Machine-learning estimates, not calculations

compound  theory  remark  result
cubic ScAuSn (100) on tetragonal TaBO4 (110)  ML-r2SCAN+rVV10  -  separation work 0.99 J/m^2
hexagonal Ru (0001) on rhombohedral RbDyS2 (10-14)  ML-r2SCAN+rVV10  this method failed a lab check: work of separation  separation work 1.71 J/m^2
Sb (0001)/CeO2 (110) interface  ML-r2SCAN+rVV10  this method failed a lab check: a work of adhesion's change between two substrates  ideal work of separation (W_sep) 0.4 J/m^2
TiSi2 (010) [Fddd] on hexagonal NbGe2 (10-11)  ML-r2SCAN+rVV10  -  separation work 2.61 J/m^2